Estimated by a model fitted to DFT

compound & symmetry & case & method & remark & result \\
\hline
4H-SiC & P63mc & complex of substitutional Hf on the Si sublattice and a V_Si vacancy & surrogate HSE06 & shallow levels aren't counted & ε(-1/-2) referenced to the valence band edge 2.15 eV \\
o-HfO2 & Pca21 & La on Hf's site next to interstitial Mn & ML-estimated HSE06 & - & pair binding energy for a Fermi level at the host's own trapped hole's level 0.45 eV \\
Al2O3 & - & Mo atom at an interstitial site carrying total charge +1, corundum & ML-predicted HSE06 & - & long-range migration barrier 3.01 eV \\
elemental silicon & - & pair made of an interstitial nickel atom and an interstitial vanadium atom & surrogate HSE06 hybrid DFT & - & association energy (isolated defects minus complex) for Ni$_\text{i}^{0}$ + vanadium$_\text{i}^{0}$ -> (Ni$_\text{i}$-vanadium$_\text{i}$)$^{0}$ 0.42 eV \\